AgZnAl6 (Amm2), Al and Ag on each other's sites, charge: 0 by ML-DFT-r2SCAN → E$_{f}$ (close antisite pair) 0.07 eV
BaLuInCu$_{3}$ intermetallic (F$\bar{4}$3m), interchange of one In atom and one Lu atom, charge: 0 by ML-DFT-r2SCAN → E$_{f}$ (close antisite pair) 1.15 eV
ZrTa$_{2}$N (zirconium tantalum nitride) (Cmmm), interchange of one Ta atom and one Zr atom, charge: 0 by ML-DFT-r2SCAN → E$_{f}$ (close antisite pair) 0.78 eV
Sc$_{5}$Al$_{2}$Te$_{2}$ (scandium aluminum telluride) (Cmce), interchange of one Al atom and one Te atom, charge: 0 by ML-DFT-r2SCAN → E$_{f}$ (close antisite pair) 1.11 eV
Ge2TaO6 (Pc), O and Ta on each other's sites, charge: 0 by ML-DFT-r2SCAN → E$_{f}$ (close antisite pair) 9.75 eV
Y5TaN6 (C2/m), Y and Ta on each other's sites, charge: 0 by ML-DFT-r2SCAN → E$_{f}$ (close antisite pair) -0.15 eV
Al$_{3}$Ge$_{4}$Sb$_{2}$ (C2/m), interchange of one Ge atom and one Al atom, charge: 0 by ML-DFT-r2SCAN → E$_{f}$ (close antisite pair) 0.75 eV
GaBAl$_{4}$ (Cmcm), interchange of one Al atom and one Ga atom, charge: 0 by ML-DFT-r2SCAN → E$_{f}$ (close antisite pair) 0.35 eV
Sc4W4C7 (R3m), Sc and C on each other's sites, charge: 0 by ML-DFT-r2SCAN → E$_{f}$ (close antisite pair) 7.93 eV
ErWC$_{2}$ (erbium tungsten carbide) (Pnma), interchange of one Er atom and one W atom, charge: 0 by ML-DFT-r2SCAN → E$_{f}$ (close antisite pair) 3.37 eV
MgHf$_{2}$O$_{5}$ (magnesium hafnium oxide) (Cmcm), interchange of one Mg atom and one Hf atom, charge: 0 by ML-DFT-r2SCAN → E$_{f}$ (close antisite pair) 0.99 eV
Mg$_{3}$CuNi$_{3}$Ir intermetallic (Cmce), interchange of one Ir atom and one Ni atom, charge: 0 by ML-DFT-r2SCAN → E$_{f}$ (close antisite pair) -0.09 eV
ZnPt$_{2}$Si (zinc platinum silicide) (R$\bar{3}$m), interchange of one Pt atom and one Si atom, charge: 0 by ML-DFT-r2SCAN → E$_{f}$ (close antisite pair) 2.01 eV
Ba3CaIrO6 (R-3c), Ca and Ba on each other's sites, charge: 0 by ML-DFT-r2SCAN → E$_{f}$ (close antisite pair) 1.21 eV
Ca$_{2}$Pb$_{3}$O$_{8}$ (calcium lead oxide) (C2/m), interchange of one Ca atom and one Pb atom, charge: 0 by ML-DFT-r2SCAN → E$_{f}$ (close antisite pair) 1.42 eV
Tl3InS2 (C2/m), In and Tl on each other's sites, charge: 0 by ML-r2SCAN+rVV10 → E$_{f}$ (close antisite pair) 0.27 eV